Output of a DFT surrogate for possibly hypothetical materials (not calculations):

Calculations on AlGaN2 (0001) contacted by ScGa3 with ML-DFT-r2SCAN yield an interface energy of 0.52 J/m².

Calculations on CdTe (110) contacted by ScZn with ML-DFT-r2SCAN yield an interface energy of -0.24 J/m².

Calculations on W5Si3 on Si(001) with ML-DFT-r2SCAN yield an interface energy of 1.54 J/m².

With ML-DFT-r2SCAN, we obtain for SiGe (001) contacted by GdB2 an interface energy of 0.58 J/m².

With ML-DFT-r2SCAN, we obtain for diamond (001) contacted by OsO2 an interface energy of 2.40 J/m².

With ML-DFT-r2SCAN, we obtain for ZrCr2 on CdZnTe2(001) an interface energy of 0.34 J/m².

Calculations on InAlAs2 (110) contacted by Hf4CuSi4 with ML-DFT-r2SCAN yield an interface energy of 0.88 J/m².

Calculations on H-terminated diamond (111) contacted by Mg with ML-DFT-r2SCAN yield an interface energy of -0.27 J/m².

With ML-DFT-r2SCAN, we obtain for Si (001) contacted by NbN, with Ag segregation an interface energy of 0.69 J/m².

Calculations on ZnO (0001) contacted by YPd3 with ML-DFT-r2SCAN yield an interface energy of -0.94 J/m².

Calculations on TiNi2Ga on α-Ga2O3(0001) with ML-DFT-r2SCAN yield an interface energy of -0.36 J/m².

Calculations on 4H-SiC (000-1) contacted by NbRh with ML-DFT-r2SCAN yield an interface energy of 0.86 J/m².

With ML-DFT-r2SCAN, we obtain for Ga2AsSb (001) contacted by W2B an interface energy of 1.92 J/m².

Calculations on β-Ga2O3 (100) contacted by Be5Au with ML-DFT-r2SCAN yield an interface energy of -3.53 J/m².

With ML-DFT-r2SCAN, we obtain for c-BN (001) contacted by NiGe an interface energy of 4.59 J/m².

With ML-DFT-r2SCAN, we obtain for diamond (110) contacted by ScNi2Ga an interface energy of 3.49 J/m².

Calculations on CdTe (001) contacted by Sc3In with ML-DFT-r2SCAN yield an interface energy of -0.74 J/m².

Calculations on ZnSe (001) contacted by GdSi with ML-DFT-r2SCAN yield an interface energy of -0.98 J/m².

Calculations on AlN (000-1) contacted by CaPb3 with ML-DFT-r2SCAN yield an interface energy of 1.39 J/m².

Calculations on Cu on InGaAs2(001) with ML-DFT-r2SCAN yield an interface energy of 1.04 J/m².

With ML-DFT-r2SCAN, we obtain for α-Ga2O3 (0001) contacted by RhGe an interface energy of 1.64 J/m².

With ML-DFT-r2SCAN, we obtain for ZrGe on AlGaSb2(001) an interface energy of 0.80 J/m².

With ML-DFT-r2SCAN, we obtain for diamond (110) contacted by TaB2 an interface energy of 4.00 J/m².

Calculations on CdSe (10-10) contacted by HfIr3 with ML-DFT-r2SCAN yield an interface energy of 0.90 J/m².